| Crystal | Space group | Functional | rms band velocity at the Fermi level [×10⁵ m/s] |
|---|---|---|---|
| Au3BaCo | Pm-3m | ML-r2SCAN meta-GGA | 4.9 |
| Co2Pd6Rh | P-1 | ML-r²SCAN+rVV10 | 4.0 |
| Ag3CaSb4Sr2 | P-4m2 | ML-r²SCAN+rVV10 | 11 |
| Au4In3 | I4/mmm | ML-r2SCAN meta-GGA | 10 |